# Approximate values from a learned model for possibly hypothetical materials (not simulated directly)

* tetragonal Ba2Al3Ga2Pd6 (P4/nmm): ML-r2SCAN meta-GGA imaginary dielectric function ε_2 (interband only) at 0.5 eV 82
* tetragonal MnSiGe4Sb4Te8Se4 (I-42m): ML-r2SCAN meta-GGA hole density-of-states effective mass 1.16 m_e
* monoclinic RbSmCoWO6 (P21): ML-r²SCAN+U elastic tensor component C44 49.9 GPa
* hexagonal URu3Be2 (P6/mmm): ML-r2SCAN meta-GGA (remark: probably metallic, and in good metals electrons carry most of the heat) κ_min 1.00 W/(m·K)